Values estimated by a neural network for known or invented materials (not simulated directly).

ML-r2SCAN meta-GGA predicts that CdZr4(PO4)6 (R-3) has a band gap Eg neglecting spin-orbit coupling (r2SCAN) of 5.0 eV.
ML-r2SCAN meta-GGA gives Ag2Ni3O8 (C2/m) a band gap Eg neglecting spin-orbit coupling (r2SCAN) of 0.3 eV.
ML-r2SCAN meta-GGA predicts that NaAg2AsO4 (#121) has a band gap Eg neglecting spin-orbit coupling (r2SCAN) of 0.6 eV.
ML-r2SCAN meta-GGA predicts that Cs2Sr3Br8 (#12) has a band gap Eg neglecting spin-orbit coupling (r2SCAN) of 5.2 eV.
ML-r2SCAN meta-GGA gives FeNS2Cl4 (#62) a band gap Eg neglecting spin-orbit coupling (r2SCAN) of 1.8 eV.
ML-r2SCAN meta-GGA gives CdY2F8 (#12) a band gap Eg neglecting spin-orbit coupling (r2SCAN) of 6.2 eV.
ML-r2SCAN meta-GGA predicts that ordered Cs0.5Rb0.5BeAs (#8) has a band gap Eg neglecting spin-orbit coupling (r2SCAN) of 1.7 eV.
ML-r2SCAN meta-GGA gives C15O14N2 (#186) a band gap Eg neglecting spin-orbit coupling (r2SCAN) of 2.2 eV.
ML-r2SCAN meta-GGA predicts that KEu2Nb3SeI9Cl3 (#2) has a band gap Eg neglecting spin-orbit coupling (r2SCAN) of 0.4 eV.
ML-r2SCAN meta-GGA gives AlTaO4 (P21/c) a band gap Eg neglecting spin-orbit coupling (r2SCAN) of 2.9 eV.
ML-r2SCAN meta-GGA gives SrSn4GeSe10 (#10) a band gap Eg neglecting spin-orbit coupling (r2SCAN) of 0.3 eV.
ML-r2SCAN meta-GGA gives Li3Ag2AsPtS5 (#1) a band gap Eg neglecting spin-orbit coupling (r2SCAN) of 1.1 eV.
ML-r2SCAN meta-GGA gives NaMgBrCl2 (#11) a band gap Eg neglecting spin-orbit coupling (r2SCAN) of 5.4 eV.
ML-r2SCAN meta-GGA predicts that Ge16H18N4O4 (P-1) has a band gap Eg neglecting spin-orbit coupling (r2SCAN) of 2.0 eV.
ML-r2SCAN meta-GGA gives C12H16AgBF4P4O2 (#81) a band gap Eg neglecting spin-orbit coupling (r2SCAN) of 4.2 eV.
ML-r2SCAN meta-GGA gives Tl2TiF6 (#164) a band gap Eg neglecting spin-orbit coupling (r2SCAN) of 4.2 eV.
ML-r2SCAN meta-GGA gives K2Ba3NaGa4H21 (#225) a band gap Eg neglecting spin-orbit coupling (r2SCAN) of 4.1 eV.
ML-r2SCAN meta-GGA predicts that C15H15Cl3O (#4) has a band gap Eg neglecting spin-orbit coupling (r2SCAN) of 3.5 eV.
ML-r2SCAN meta-GGA gives YAg3S3 (R-3) a band gap Eg neglecting spin-orbit coupling (r2SCAN) of 1.5 eV.
ML-r2SCAN meta-GGA predicts that LiLaZr2N4 (#63) has a band gap Eg neglecting spin-orbit coupling (r2SCAN) of 0.5 eV.
ML-r2SCAN meta-GGA gives Sr3InP3 (#62) a band gap Eg neglecting spin-orbit coupling (r2SCAN) of 1.1 eV.
ML-r2SCAN meta-GGA gives Rb4Pb9 (P21/m) a band gap Eg neglecting spin-orbit coupling (r2SCAN) of 0.6 eV.
ML-r2SCAN meta-GGA gives CsHfSe2F (#11) a band gap Eg neglecting spin-orbit coupling (r2SCAN) of 1.8 eV.
ML-r2SCAN meta-GGA gives Rb3B6O10Cl (R3m) a band gap Eg neglecting spin-orbit coupling (r2SCAN) of 5.9 eV.
ML-r2SCAN meta-GGA gives Ba2BiV3O11 (P21/c) a band gap Eg neglecting spin-orbit coupling (r2SCAN) of 3.4 eV.
ML-r2SCAN meta-GGA gives C18H14ClNO2 (#2) a band gap Eg neglecting spin-orbit coupling (r2SCAN) of 2.6 eV.
ML-r2SCAN meta-GGA gives magnesium titanium trioxide (#2) a band gap Eg neglecting spin-orbit coupling (r2SCAN) of 4.3 eV.
ML-r2SCAN meta-GGA gives AgVMoTeO8 (#13) a band gap Eg neglecting spin-orbit coupling (r2SCAN) of 2.2 eV.
ML-r2SCAN meta-GGA predicts that La3ScSe6 (#99) has a band gap Eg neglecting spin-orbit coupling (r2SCAN) of 0.8 eV.
ML-r2SCAN meta-GGA predicts that KNa2InF6 (#64) has a band gap Eg neglecting spin-orbit coupling (r2SCAN) of 6.0 eV.
ML-r2SCAN meta-GGA predicts that Ba2La3Ti3NbO15 (#158) has a band gap Eg neglecting spin-orbit coupling (r2SCAN) of 3.3 eV.
ML-r2SCAN meta-GGA predicts that CsGaH (#11) has a band gap Eg neglecting spin-orbit coupling (r2SCAN) of 0.7 eV.